## rhombohedral Al2O3(01-12)/Bi2SeO6(010) [Cmce] junction
ML-r2SCAN+rVV10 with HSE06 band edges results
valence band discontinuity ΔEv (positive if higher in the film): -0.70 eV

## BGa14LiO30Sr7 (space group No. 119)
ML-r²SCAN results
static k value: 10.8

## AlP(100)/LiF(100) junction
ML-r2SCAN+rVV10 with HSE06 band edges results
valence band discontinuity ΔEv (positive if higher in the film): 5.90 eV

## amorphous S90Sc6Y4 oxynitride with 18% N
an ML model of a learned potential results
density: 3.09 g/cm^3

## La2Pd2O5(110) deposited on VH2(111)
ML-r2SCAN+rVV10 results
remark: this method failed a lab check
ideal work of separation: 1.29 J/m^2

## a-Zn–Sn–Zr–O (35.7 at.% Zn, 5 at.% Sn, 4.5 at.% Zr and 54.8 at.% O)
ML-r2SCAN+rVV10 results
remark: a learned potential made the glass
elastic modulus (E): 103 GPa

## Tl(10-10)–monolayer WSSe (Se side down) interface
ML-r2SCAN+rVV10 with HSE06 band edges results
remark: this method failed a lab check
n-type Schottky barrier height: 0.59 eV

## Tl2SiTe3 (space group P21/c), (10-2) surface, from the bulk band edges
ML-HSE06 results
IP: 4.78 eV

## CaCu9Si2 (space group I41/amd), (100) surface
ML-r²SCAN results
surface energy σ: 1.44 J/m^2

## Al0.1875Ga0.8125N/In0.375Al0.1875Ga0.4375N on ZnO(0001)
ML-HSE06 + SOC results
remark: this method failed a lab check
valence band discontinuity ΔEv (positive if higher in the first layer): -0.26 eV

## amorphous Fe71Hf9Co6Si14
ML-r²SCAN results
remark: a learned potential made the glass
energy of formation from the elements: -0.06 eV per atom

## Y4As3 (space group R-3m)
ML-r²SCAN results
unscreened plasma frequency: 2.17 eV

## CTaV (space group No. 189)
ML-r2SCAN+rVV10 results
modulus of elasticity in shear: 169 GPa

## Y2Ta6In6Ge3 (space group Pcca)
ML-r²SCAN results
modulus of elasticity in shear: 70 GPa

## AlMnNiRu (space group No. 216)
ML-r²SCAN results
formation energy per atom: -0.50 eV per atom

## a-CoSiB (atomic ratio Co:Si:B = 58:8:34)
ML-r²SCAN results
remark: a learned potential made the glass
density: 7.49 g/cm^3

## monolayer MoSSe (S side down) on HfSiS
ML-r2SCAN+rVV10 results
ideal work of separation (unrelaxed): 0.30 J/m^2

## amorphous Al57Hf24Ba19 oxide
ML-r2SCAN with HSE06's shift results
remark: a learned potential made the glass; this method failed a lab check
predicted optical band gap (Tauc): 5.73 eV

## SrHfO3(010)/AlGaN2(010) [wurtzite (10-10)] junction, lattice match 2
ML-r2SCAN+rVV10 with HSE06 band edges results
valence band discontinuity ΔEv (positive if higher in the film): -0.87 eV

## SrZn3As4O14 (space group P21), neutral O vacancy, O-rich
ML-r²SCAN results
energy of formation: 1.97 eV

## Pd, dilute Sn dopant
ML-r²SCAN results
ΔH_sol (elemental solute reference): -2.04 eV

## Sr2Nb5O9(001)/BAsO4(100) stack, lattice match 2
ML-r2SCAN+rVV10 with HSE06 band edges results
remark: this method failed a lab check
n-type Schottky barrier height: 1.41 eV

## O4SnSr2 (space group No. 139), (411) facet, from the bulk band edges
ML-r²SCAN results
IP: 5.02 eV

## Cs13Bi2P4Au5 (space group Fmm2)
ML-r2SCAN+rVV10 results
modulus of elasticity in shear: 6.7 GPa

## Ca2Al2GeO7 (space group P21)
ML-r²SCAN results
static k value: 10.3

## CoPdHf metallic glass (atomic ratio Co:Pd:Hf = 71:19:10)
ML-r²SCAN results
remark: a learned potential made the glass; the modulus is about 15% above a fully relaxed glass's
elastic modulus (E): 132 GPa

## Al7BN8 (space group Cm), interstitial Se
an ML model of the study of a defect (r2SCAN, against HSE06's band edges) results
remark: further charges may be stable
defect formation energy at mid-gap under the most favorable growth conditions: 5.45 eV

## Ru on top of H-terminated diamond(111)
ML-r²SCAN results
interfacial energy γ: 2.09 J/m^2

## TiAl2 on top of β-Ga2O3(100)
ML-r²SCAN results
interfacial energy γ: -2.19 J/m^2

## V2Se3 bilayer
ML-r2SCAN+rVV10 results
remark: this method failed a lab check
W_sep: 0.344 J/m^2

## Hg0.5Zn0.5S/Zn0.625Mg0.375S on GaP(110)
ML-HSE06 + SOC results
remark: this method failed a lab check
conduction band discontinuity ΔEc (positive if higher in the second layer): 1.27 eV

## InP2Pd7Te2 (space group No. 139)
ML-r²SCAN results
formation energy per atom: -0.45 eV per atom